Machine-learning estimates, not calculations

monoclinic HfO2 in P21/c, Ni_Hf-Sr_Hf complex
functional: ML-predicted HSE06
remark: shallow levels aren't counted
transition level below conduction band (+1/0): 5.27 eV

α-Al2O3, complex of substitutional Sc on the Al sublattice and substitutional Sn on the Al sublattice
functional: ML-predicted HSE06
remark: shallow levels aren't counted
CBM-referenced depth of ε(+1/-1): 2.44 eV